Estimates from a network trained on simulations for possibly hypothetical materials (not simulated directly)

[ML-DFT (r2SCAN)] SiPd3Ge2 (space group Cmc21): predicted energy gap = 0.0 eV
[ML-DFT (r2SCAN)] Rh2Pd5Mo4HfY (space group I4/mmm): predicted energy gap = 0.0 eV
[ML-DFT (r2SCAN)] TbSbO4 (space group I-4m2) (remark: 4f levels left out): predicted energy gap = 3.0 eV
[ML-DFT (r2SCAN)] Y4CTe2S (space group P2/m): predicted energy gap = 0.0 eV
[ML-r2SCAN+rVV10] La7YCo16As24 (lanthanum yttrium cobalt arsenide) (space group Fmm2): predicted energy gap = 0.0 eV
[ML-r2SCAN+U] CaMnOsO6 (calcium manganese osmium oxide) (space group P312): predicted energy gap = 0.4 eV
[ML-DFT (r2SCAN)] Mn3Cr4CoAs8 (manganese chromium cobalt arsenide) (space group P21/m): predicted energy gap = 0.0 eV
[ML-DFT (r2SCAN)] Sr2Al3Tl6O5 (strontium aluminum thallium oxide) (space group Cm): predicted energy gap = 0.0 eV
[ML-r2SCAN+U+rVV10] CsCdCrCl6 (cesium cadmium chromium chloride) (space group P312): predicted energy gap = 3.0 eV
[ML-r2SCAN+rVV10] NaMnBr6 (sodium manganese bromide) (space group C2/m): predicted energy gap = 0.0 eV
[ML-DFT (r2SCAN)] Ba-Mg-Ga-Sn compound Ba4Mg5Ga4Sn2 (space group P42/mnm): predicted energy gap = 0.0 eV
[ML-DFT (r2SCAN)] Sm2BaCO5 (space group P4/mbm) (remark: 4f levels left out): predicted energy gap = 3.5 eV
[ML-r2SCAN+rVV10] ScTi2Se6 (scandium titanium selenide) (space group Fm-3m): predicted energy gap = 0.0 eV
[ML-r2SCAN+rVV10] HfRa2Se2S2 (space group I4/mmm): predicted energy gap = 1.1 eV
[ML-DFT (r2SCAN)] Cd2VNbCa2O12 (space group Fddd): predicted energy gap = 2.5 eV
[ML-DFT (r2SCAN)] MgNi6Zn5 (space group Cmmm): predicted energy gap = 0.0 eV